Surrogate-model predictions

Formula; Space group; System; Functional; Remark; Result
Hf0.5Zr0.5O2 in hafnia's polar orthorhombic form, with Hf and Zr in alternate (001) planes; -; one La atom in place of a host Zr atom and the Ta-on-Zr substitution side by side; estimated HSE06; -; binding energy at E_F = mid-gap 0.26 eV
theta-Al2O3; -; germanium on the aluminum site next to a sodium atom occupying an aluminum site; ML-estimated HSE06; -; binding energy (Fermi level at mid-gap) 1.16 eV
3C-SiC; F-43m; nearest-neighbour configuration of the O-on-C substitution and an interstitial Be atom; ML-HSE06; shallow levels aren't counted; CBM-referenced depth of ε(+2/0) 0.17 eV
silicon; -; interstitial Cr next to interstitial Si; ML-estimated HSE06; -; binding energy (positive if they attract) (Cr_i(+1) + Si_i(-1) → Cr_i–Si_i(0)) 2.24 eV
o-HfO2; Pca21; Si on the Hf site next to interstitial Co; ML-predicted HSE06; shallow levels aren't counted; 0/-1 level, VBM-referenced 4.83 eV
argutite (GeO2); -; Ca substituting for Ge as a nearest neighbour of Na substituting for Ge; estimated HSE06; -; binding energy (positive if they attract) (Ca_Ge(0) + Na_Ge(-1) → Ca_Ge–Na_Ge(-1)) 2.06 eV
ZnTe; F-43m; O on Te's site next to interstitial F; ML-HSE06; -; fixed-charge binding energy for O_Te(0) + F_i(+1) → O_Te–F_i(+1) 0.53 eV
zinc-blende cadmium(II) telluride; -; complex formed by a cadmium self-interstitial and interstitial vanadium; ML-HSE06; shallow levels aren't counted; trap level Et − Ev (+2/+3) 0.8 eV
zinc-blende InP; -; Al-on-In substitution and substitutional Ba on the In site on neighbouring sites; estimated HSE06; -; binding energy evaluated at mid-gap 0.21 eV
wurtzite ZnO; -; As at a Zn site paired with the O vacancy; estimated HSE06; shallow levels aren't counted; transition level above valence band (+2/+1) 1.5 eV
HfSiO4; I41/amd; substitutional S on the O site with a single Mn atom replacing Hf as its nearest neighbour; estimated HSE06; shallow levels aren't counted; (+1/0) level measured from the valence band maximum 1.94 eV
β-Si3N4; P63/m; Al_Si-Nb_Si complex; ML-HSE06; -; defect-pair binding energy for Al_Si(-1) + Nb_Si(+1) → Al_Si–Nb_Si(0) 0.68 eV
BN; F-43m; Mg at a B site paired with Mo in place of one B atom; estimated HSE06; -; binding energy of the pair in charge state +2 2.32 eV
wurtzite GaN; -; complex of a Fe_Ga substitution and an extra, interstitial chromium atom; ML-estimated HSE06; -; energy lowering upon pairing, Fe_Ga(0) + Cr_i(+1) → Fe_Ga–Cr_i(+1) 1.03 eV
wurtzite AlN; -; Br_N substitutional defect as a nearest neighbour of an empty Al lattice site; ML-predicted HSE06; -; binding energy of the complex formed via Br_N(+2) + v_Al(-1) → Br_N–v_Al(+1) 3.89 eV
rutile SnO2; P42/mnm; nearest-neighbor pair of substitutional Zr on the Sn sublattice and a Sn atom occupying an O site; surrogate HSE06; -; reaction energy gain for Sn_O(0) + Zr_Sn(0) → Sn_O–Zr_Sn(0) 0.34 eV
cubic In2O3; -; Cd on In's site next to a vacancy of In; ML-HSE06; shallow levels aren't counted; 0/-1 thermodynamic level below the CBM 1.04 eV
zinc-blende ZnSe; -; Re in place of one Zn atom paired with Si in place of one Zn atom; surrogate HSE06; -; energy gain upon Re_Zn(0) + Si_Zn(0) → Re_Zn–Si_Zn(0) 0.51 eV
BAs; F-43m; Sr interstitial in charge state +2, zinc-blende; estimated r2SCAN; -; migration barrier 1.85 eV
alpha-quartz SiO2; -; nearest-neighbor pair of interstitial hydrogen and substitutional niobium on the silicon sublattice; ML-estimated HSE06; shallow levels aren't counted; energy of the 0/-1 transition above the valence band top 5.96 eV
SiGe, ordered as zinc blende (the real alloy is random); -; nearest-neighbour pair of the Mg_Ge substitutional defect and P on the Ge sublattice; ML-HSE06; -; complex binding energy for total charge +1 0.4 eV
La2O3; -; Bi interstitial carrying total charge +3, hexagonal; estimated r2SCAN; -; kinetic barrier to long-range diffusion 1.38 eV
zinc-blende GaAs; -; complex of boron in place of one gallium atom and a sodium interstitial; estimated HSE06; -; binding energy, neutral complex from neutral partners -0.09 eV
rutile TiO2; -; vacancy on the titanium site beside sulfur replacing an oxygen atom; surrogate HSE06; shallow levels aren't counted; +4/+2 level, VBM-referenced 1.48 eV